Ru₆Al₅As [Immm, no. 71] / ML-DFT-r2SCAN / 33 component of the elastic stiffness tensor in Voigt notation: 386 GPa
Ti₇Cl₁₆ [P2₁/c, no. 14] / ML-r2SCAN+U / 33 component of the elastic stiffness tensor in Voigt notation: 36 GPa
Mg4Pd2PtAu [R-3m] / ML-DFT-r2SCAN / 33 component of the elastic stiffness tensor in Voigt notation: 199 GPa
Ca₂PdAgN₂ [Pmmm, no. 47] / ML-DFT-r2SCAN / 33 component of the elastic stiffness tensor in Voigt notation: 154 GPa
NbWZn₄ [P-3m1, no. 164] / ML-DFT-r2SCAN / 33 component of the elastic stiffness tensor in Voigt notation: 306 GPa
SbCr₄ [C2/m, no. 12] / ML-DFT-r2SCAN / 33 component of the elastic stiffness tensor in Voigt notation: 151 GPa
La₂Pd₄IrY₃ [P-4m2, no. 115] / ML-DFT-r2SCAN / 33 component of the elastic stiffness tensor in Voigt notation: 118 GPa
Ca₂Ag₅H₂Br₆Cl₂ [Cm, no. 8] / ML-r2SCAN+rVV10 / 33 component of the elastic stiffness tensor in Voigt notation: 42 GPa